ML-r²SCAN+rVV10, from the Fermi surface gives Pt3P4 in P1 an average plasma frequency of 1.49 eV. ML-r²SCAN predicts that Ta3Cu7Ir4Os in C2/m has an intraband plasma frequency of 3.16 eV. ML-r²SCAN predicts that Ca2MgCu3 in Cmmm has an intraband plasma frequency of 5.72 eV. ML-r²SCAN predicts that BiSrAg in Immm has an intraband plasma frequency of 0.99 eV. ML-r²SCAN predicts that CaInSb in P4/nmm has an intraband plasma frequency of 3.28 eV. ML-r²SCAN gives UCu2P2 in P-3m1 an intraband plasma frequency of 1.86 eV. ML-r²SCAN gives Mn2CoAu in P4/mmm an intraband plasma frequency of 4.48 eV. ML-r²SCAN gives Mg4Zn15Pd17Au18 in Cmmm an intraband plasma frequency of 5.45 eV. ML-r²SCAN predicts that HoPdNiAg in F-43m has an intraband plasma frequency of 4.71 eV. ML-r²SCAN predicts that BiPd5 in Pmmn has an intraband plasma frequency of 3.84 eV. ML-r²SCAN gives SrCaRh2In2 in P4mm an intraband plasma frequency of 2.87 eV. ML-r²SCAN+rVV10 predicts that La12Ga2Si2Sb5Se7 in I-42m has an intraband plasma frequency of 2.14 eV.